Surrogate-model predictions

VB₂(101̄1)/CuS₂(110) was studied in ML-estimated r²SCAN+rVV10, where its work per unit area to separate the interface into two free surfaces equals 1.85 J/m2.